| Crystal | Symmetry | Case | Method | Enthalpy of solution from the pure element [eV] |
|---|---|---|---|---|
| Sn | Fd-3m | dilute Co solute | ML-DFT-r2SCAN | 2.1 |
| Fe | P63/mmc | dilute Ge solute | ML-DFT-r2SCAN | -0.3 |